Estimated by a model fitted to DFT

film of Be (0001) on rutile-type GeO2 (100); ML-r2SCAN+rVV10 (remark: this method failed a lab check: a work of adhesion's change between two substrates); W_sep 1.01 J m-2
I4/mmm SnF4(001) on P-3m1 La2O2S(01-11); ML-r2SCAN+rVV10; W_sep 0.52 J m-2